Predictions of a model fitted to DFT for possibly hypothetical materials (not first-principles results)

| Formula | Symmetry | System | Functional | Remark | ε(+1/0) − E_v [eV] |
|---|---|---|---|---|---|
| Cs2 H6 Mg2 Ni1 | #62 | Vac_{H} center | ML-DD-RSH-CAM | further charges may be stable | 1.53 |
| F1 Na2 O3 P1 | #15 | Vac_{F} center | ML-HSE | further charges may be stable | 4.12 |
| Cl2 Mo1 O2 | #26 | Se_{Cl} center | ML-r2SCAN+rVV10 with HSE06 band edges | further charges may be stable | 2.04 |
| Cd2 S1 Se1 | #115 | Br_{S} center | ML-HSE | further charges may be stable | 1.76 |